Surrogate-model predictions

| crystal | functional | remark | result |
|---|---|---|---|
| YZn(100) (Pm$\bar{3}$m) grown on InTaO$_{4}$(010) (P2/c) | estimated r2SCAN+rVV10 | this method failed a lab check: work of separation | interface separation energy 3.2 J/m² |
| Fd-3m YNi2(111) on Pm-3m PdCu3(111) | estimated r2SCAN+rVV10 | - | interface separation energy 3.4 J/m² |
| Sc(0001)/MnP-structured PdSi(011) | estimated r2SCAN+rVV10 | this method has passed no lab check, and failed one on pairs that react | work of interfacial separation per unit area 3.9 J/m² |
| SrHfO$_{3}$(010) (Pnma) grown on CsF(100) (Fm$\bar{3}$m) | estimated r2SCAN+rVV10 | - | interface separation energy 1.6 J/m² |